Estimates for ideal, clean interfaces

{"formula": "I4/mmm indium (001) grown on Fm-3m scandium antimonide (100)", "xc": "ML-r2SCAN+rVV10", "work of separation [J/m²]": 0.8}
{"formula": "P6/mmm aluminum diboride (10-11) grown on P4/nmm AgLaOS (102)", "xc": "ML-r2SCAN+rVV10", "remark": "this method failed a lab check: work of separation", "work of separation [J/m²]": 1.3}
{"formula": "P21/m Ir4Si5 (001) grown on Pm-3m TiIr3 (110)", "xc": "ML-r2SCAN+rVV10", "work of separation [J/m²]": 5.1}
{"formula": "I-4 Ti3Ge(101) on Pnna BiNbO4(010)", "xc": "ML-r2SCAN+rVV10", "remark": "this method failed a lab check: work of separation", "work of separation [J/m²]": 2.9}
{"formula": "Pm-3m lanthanum hexaboride (111) grown on R-3m PtCoO2 (0001)", "xc": "ML-r2SCAN+rVV10", "work of separation [J/m²]": 5}
{"formula": "P63/mmc V2GaC(0001) on I-42d CuAlSe2(103)", "xc": "ML-r2SCAN+rVV10", "remark": "this method failed a lab check: work of separation", "work of separation [J/m²]": 2.9}
{"formula": "Fm-3m cobalt (110) grown on Pbca hafnium oxide (010)", "xc": "ML-r2SCAN+rVV10", "remark": "this method failed a lab check: work of separation", "work of separation [J/m²]": 1.8}
{"formula": "Pm-3m ThRh3 (100) grown on Pm-3m cesium bromide (100)", "xc": "ML-r2SCAN+rVV10", "remark": "this method failed a lab check: work of separation", "work of separation [J/m²]": 1.1}
{"formula": "I4/mmm Pt2Si(112) on Pmc21 ScAlN2(010) [wurtzite (10-10)]", "xc": "ML-r2SCAN+rVV10", "remark": "this method failed a lab check: work of separation", "work of separation [J/m²]": 2.4}
{"formula": "Fm-3m neodymium monosulfide (100) grown on P42/mnm zinc antimonate (100)", "xc": "ML-r2SCAN+rVV10", "remark": "this method failed a lab check: work of separation", "work of separation [J/m²]": 2.6}
{"formula": "Pm-3m SrMg (100) grown on Cmcm nickel monoboride (010)", "xc": "ML-r2SCAN+rVV10", "work of separation [J/m²]": 2.4}
{"formula": "Pa-3 MgSe2 (110) grown on P42/mnm titanium dioxide (110)", "xc": "ML-r2SCAN+rVV10", "work of separation [J/m²]": 1.2}
{"formula": "I4mm PZT 50/50 (110) [perovskite (100)] grown on P-4m2 AlInP2 (100) [zincblende (110)]", "xc": "ML-r2SCAN+rVV10", "work of separation [J/m²]": 1.4}
{"formula": "I-42d AgGaS2(110) on R-3m RbTmO2(10-11)", "xc": "ML-r2SCAN+rVV10", "work of separation [J/m²]": 0.8}
{"formula": "Cmcm CaAg(010) on P4/nmm LaCuOS(101)", "xc": "ML-r2SCAN+rVV10", "remark": "this method failed a lab check: work of separation", "work of separation [J/m²]": 1.2}
{"formula": "C2/m titanium monoxide (20-1) grown on P4/mmm TaRu (110)", "xc": "ML-r2SCAN+rVV10", "work of separation [J/m²]": 3.2}
{"formula": "P4/mmm FeNi(001) on I4/mcm CoSn2(101)", "xc": "ML-r2SCAN+rVV10", "work of separation [J/m²]": 2.8}
{"formula": "C2/m cobalt monogermanide (110) grown on Fm-3m rubidium hydride (110)", "xc": "ML-r2SCAN+rVV10", "remark": "this method failed a lab check: work of separation", "work of separation [J/m²]": 0.9}
{"formula": "Fm-3m aluminum (100) grown on P63/mmc niobium gallium carbide (10-10)", "xc": "ML-r2SCAN+rVV10", "work of separation [J/m²]": 2}
{"formula": "C2/c Y2MoO6 (100) grown on Cmc21 Ca3Ti2O7 (100)", "xc": "ML-r2SCAN+rVV10", "work of separation [J/m²]": 1.3}
{"formula": "Amm2 potassium niobate (010) grown on Fm-3m rubidium fluoride (100)", "xc": "ML-r2SCAN+rVV10", "work of separation [J/m²]": 0.3}
{"formula": "Fd-3m LaPt2 (111) grown on R-3m GST124 (0001)", "xc": "ML-r2SCAN+rVV10", "remark": "this method failed a lab check: work of separation", "work of separation [J/m²]": 1.5}
{"formula": "Fm-3m hafnium nitride (100) grown on Pm-3n tungsten (100)", "xc": "ML-r2SCAN+rVV10", "work of separation [J/m²]": 3.5}
{"formula": "Pt(111) on CdF2(110) (fluorite structure)", "xc": "ML-r2SCAN+rVV10", "remark": "this method failed a lab check: a work of adhesion's change between two substrates", "work of separation [J/m²]": 1}
{"formula": "Pnnm Zr2Se (010) grown on R-3m yttrium oxyfluoride (01-12)", "xc": "ML-r2SCAN+rVV10", "remark": "this method failed a lab check: work of separation", "work of separation [J/m²]": 1.5}
{"formula": "P63/mmc copper(II) sulfide (0001) grown on R-3m MgAl2Se4 (0001)", "xc": "ML-r2SCAN+rVV10", "remark": "this method failed a lab check: work of separation", "work of separation [J/m²]": 0.5}
{"formula": "R-3m Tl2O(0001) on P63/mmc LaSeF(10-10)", "xc": "ML-r2SCAN+rVV10", "work of separation [J/m²]": 0.3}
{"formula": "R-3c nickel carbide (01-12) grown on Cmcm tantalum monoboride (001)", "xc": "ML-r2SCAN+rVV10", "work of separation [J/m²]": 5.7}
{"formula": "Fm-3m palladium (100) grown on I-4 CZTS (001)", "xc": "ML-r2SCAN+rVV10", "remark": "this method failed a lab check: work of separation", "work of separation [J/m²]": 1.9}
{"formula": "R3m IGZO (11-20) grown on P-3m1 BaMg2P2 (0001)", "xc": "ML-r2SCAN+rVV10", "work of separation [J/m²]": 1.9}
{"formula": "Pb(111) on PtSi(210) (MnP structure)", "xc": "ML-r2SCAN+rVV10", "remark": "this method has passed no lab check, and failed one on pairs that react", "work of separation [J/m²]": 1.3}
{"formula": "Pm-3m YPt3 (110) grown on I4/mmm Rb2CaH4 (001)", "xc": "ML-r2SCAN+rVV10", "remark": "this method failed a lab check: work of separation", "work of separation [J/m²]": 1.4}